TlRhGeSeS3 in P-1, #2, at a temperature of 300 K by ML-r2SCAN meta-GGA -> coherence contribution to lattice thermal conductivity in percent 9.4
CaSr(CO3)2 in R-3, #148, at a temperature of 300 K by ML-r2SCAN+U -> coherence contribution to lattice thermal conductivity in percent 22.1
Er4ScMnIrS6O4 in P-1, #2, at a temperature of 300 K by ML-r2SCAN meta-GGA -> coherence contribution to lattice thermal conductivity in percent 14.4
Sc2Sn3O5 in P41212, #92, at a temperature of 300 K by ML-r2SCAN meta-GGA -> coherence contribution to lattice thermal conductivity in percent 14.1